Surrogate-model predictions

Q: What does estimated r²SCAN+rVV10 give for Pnma Pt3Ge2(100) on Fm-3m Pt(110)?
A: The work of separation is 3.55 J/m².

Task: estimate the estimated r²SCAN+rVV10 result for R-3m Bi4Se3(0001) on I4/mmm NbPd3(112).
Answer: work of separation 1.43 J/m²

Q: What does estimated r²SCAN+rVV10 give for Cmc21 K2Se3(010) on Fm-3m BaSe(100)?
A: The work of separation is 0.38 J/m².

Task: estimate the estimated r²SCAN+rVV10 result for Ba(110) on LaGaO3(100) (orthorhombic perovskite structure) (remark: this method failed a lab check: a work of adhesion's change between two substrates).
Answer: work of separation 1.71 J/m²

Task: estimate the estimated r²SCAN+rVV10 result for P-6m2 TaN(11-20) on Cm ScAl3N4(010) [wurtzite (11-20)] (remark: this method failed a lab check: work of separation).
Answer: work of separation 2.6 J/m²

Task: estimate the estimated r²SCAN+rVV10 result for C2/m Sr2Ru3O10(10-1) on Pa-3 CuS2(100).
Answer: work of separation 1.07 J/m²

Q: What does estimated r²SCAN+rVV10 give for Cmcm ZrGe2(010) on P63/mmc Zr(0001)?
A: The work of separation is 4.33 J/m².

Task: estimate the estimated r²SCAN+rVV10 result for Im-3m Ta(110) on Cmcm SnSe(010) (remark: this method failed a lab check: work of separation).
Answer: work of separation 2.82 J/m²

Q: What does estimated r²SCAN+rVV10 give for Pnnm FeSe2(001) on I4122 CdAs2(110)?
A: The work of separation is 0.92 J/m².

Q: What does estimated r²SCAN+rVV10 give for Cmcm BaZnOS(110) on P42/mnm NiF2(100)?
A: The work of separation is 1.05 J/m².

Q: What does estimated r²SCAN+rVV10 give for La(111) deposited on graphite-type C(0001) (remark: this method failed its lab check)?
A: The work of separation is 0.82 J/m².

Q: What does estimated r²SCAN+rVV10 give for Fd-3m NdMg2(111) on I4/m CsAgO(101) (remark: this method failed a lab check: work of separation)?
A: The work of separation is 1.2 J/m².